| compound | method | remark | work of separation [J m⁻²] |
|---|---|---|---|
| orthorhombic ZrPtGe(101)/hexagonal BaAgSb(10-10) stack | ML-r2SCAN+rVV10 | this method failed a lab check | 1.48 |
| fcc Au(100)/pyrite-type RuTe2(100) stack | ML-r2SCAN+rVV10 | this method failed a lab check | 1.45 |
| P4/mmm FePt(001) on P21 HfZrO4(001) [ferroelectric hafnia (100)] | ML-r2SCAN+rVV10 | this method failed a lab check | 2.09 |
| pyrite-type PdAs2(100)/hexagonal AlN(0001)A stack | ML-r2SCAN+rVV10 | this method failed a lab check | 2.23 |
| P4/mmm TiAlN2(001) [rock salt (100)] on P42/mnm Ti2N(110) | ML-r2SCAN+rVV10 | this method failed a lab check | 3.55 |
| rhombohedral RbTbS2(10-11)/tetragonal InGaP2(001) [zincblende (100)] stack | ML-r2SCAN+rVV10 | this method failed a lab check | 0.62 |
| hexagonal PdTe(10-10)/hexagonal Ru2B3(10-10) stack | ML-r2SCAN+rVV10 | this method failed a lab check | 2.08 |
| tetragonal KAgO(110)/cubic TiN(100) stack | ML-r2SCAN+rVV10 | this method failed a lab check | 0.90 |
| cubic KMgF3(100)/sodalite-type Ca4Al6O13(100) stack | ML-r2SCAN+rVV10 | this method failed a lab check | 1.10 |
| hexagonal TaB2(10-11)/cubic BaZrO3(100) stack | ML-r2SCAN+rVV10 | this method failed a lab check | 1.37 |
| P63/mmc Ti2AlN(0001) on R3m CsGeI3(11-20) | ML-r2SCAN+rVV10 | this method failed a lab check | 2.04 |
| MAX-phase Zr2InN(0001)/cubic Sc3InN(111) stack | ML-r2SCAN+rVV10 | this method failed a lab check | 4.09 |